Compound  Space group  Theory  Result
Sc4Nb3Ga  P4/mmm  ML-r²SCAN  interband ε2 at 1 eV 45.0
W₃Mo₂Cs₁₀O₂₀  P-1  ML-r2SCAN+rVV10 and r2SCAN  infrared intensity IIR of the strongest IR-active phonon 2810 km/mol